Machine-learned estimates follow: all values approximate what the named method would give, and none is a calculation or measurement. Some random noise has been added.

Question: For Au(111) deposited over O at an areal density of 5.0 nm^-2 on Nb2O5(111) (B-type pentoxide structure) (remark: not checked against measurements), what is the film-substrate work of separation (including relaxation, with the impurity remaining on the surface where it is more stable) in estimated r2SCAN? Answer: about 0.5 J/m².
Checked the estimated HSE06 pairing energy (isolated neutral defects minus neutral pair, positive if bound) for Bi on the O sublattice as a nearest neighbour of the Li_i defect in SrTiO3 (I4/mcm) and got 1.5 eV.
With the estimated r2SCAN functional, the energy of segregation (dopant at the optimal interface site minus dopant in the semiconductor) for an interstitial Cu atom at the interface of Si(001) with an overlayer of Zr5Ge3 (remark: an idealized interface) works out to -3.49 eV.
Question: For W(110) bonded to B-ended HfB2(0001) (aluminium diboride structure) with O at 12.9 atoms per nm² in between (remark: not checked against measurements), what is the film-substrate work of separation (including relaxation, with the impurity remaining on the surface where it is more stable) in estimated r2SCAN? Answer: 0.45 J/m2.
The short answer is that the estimated r2SCAN work of separation after relaxation for CuAu(101) on ZnF2(110) (rutile structure) with F at 3.2 atoms per nm² trapped beneath the film (remark: not checked against measurements) is 0.53 J/m2.
For the vanadium-on-Ge substitution immediately neighbouring an empty Si lattice site in SiGe (F-43m), estimated HSE06 gives the neutral complex binding energy as 2.49 eV.
For reference, the estimated r2SCAN work of separation (relaxed separated slabs minus the joined interface, per unit area, with the impurity on its preferred side) for W-ended WC(0001) (tungsten carbide structure) covered first with 3.4e14 atoms/cm² of S and then with Ag(001) (remark: not checked against measurements) is 0.9 J/m².
Question: For an interstitial Al atom in the interfacial region of Yb/Si(001) (remark: an idealized interface), what is the interfacial segregation energy in estimated r2SCAN? Answer: -2.6 eV.
